Neural-network predictions for known or invented materials

Mg2CuMo3 (space group R-3m, No. 166) was studied in ML-r2SCAN meta-GGA, where its E_form equals 0.13 eV atom⁻¹.
Within ML-vdW-DF3-opt2, Li2AgI3 (space group Cmcm, No. 63) is found to have an E_form of -0.87 eV atom⁻¹.
Within ML-DFT (PBEsol), NiAu2Te2 (space group Ibam) is found to have an E_form of -0.06 eV atom⁻¹.
Within ML-r2SCAN meta-GGA, NbCr3NiAu (space group P-62m, No. 189) is found to have an E_form of 0.05 eV atom⁻¹.
Sr3GeBr2 (space group C2/m, No. 12) was studied in ML-r2SCAN meta-GGA, where its E_form equals -1.54 eV atom⁻¹.
NaPaAs2PdS (space group P21/c, No. 14) was studied in ML-r2SCAN+rVV10, where its E_form equals -1.05 eV atom⁻¹.
Within ML-DFT (PBEsol), Cr3B2 (space group P4/mbm, No. 127) is found to have an E_form of -0.46 eV atom⁻¹.
Within ML-r2SCAN meta-GGA, YHfHo2 (space group Pnma, No. 62) is found to have an E_form of 0.07 eV atom⁻¹.